Q: What does ML-r2SCAN meta-GGA give for the (211) surface of Cu4AlTe5 (space group I-4)?
A: The E_vac − EF is 5.25 eV.

Task: estimate the ML model of the study of adsorption in HSE06+D4 (starting from r²SCAN+rVV10's structures) result for Pt4HfZr3(100) surface (space group Pm-3m).
Answer: adsorption energy of oxygen from HSE06 with the D4 dispersion correction -2.45 eV

Task: estimate the ML-r2SCAN meta-GGA result for Au2ZnPd6 (space group C2/m).
Answer: plasma frequency 4.24 eV

Q: What does ML-r2SCAN meta-GGA give for ZnPd3Sr3 (space group Cmcm)?
A: The plasma frequency is 3.15 eV.